ML estimates for possibly hypothetical materials.

ML-r²SCAN run on a-SiO2/a-HfO2 interface with Mo–B oxide interlayer (cation ratio 75:25) (remark: a learned potential made the glass; this method failed a lab check; the HfO2 is largely crystalline) finished: threshold shift = -0.23 V
ML-r²SCAN+rVV10 with HSE06 band edges run on CuPd(110) deposited on lithium niobate-type LiTaO3(10−10) finished: electron barrier = 1.9 eV
ML-r²SCAN run on trigonal CaV2O6 (calcium metavanadate) (P31c), neutral point defect Va(V), V-rich finished: formation energy = 11.6 eV
ML-r²SCAN run on rhombohedral Al3VO7 (R3m) finished: shear modulus = 78 GPa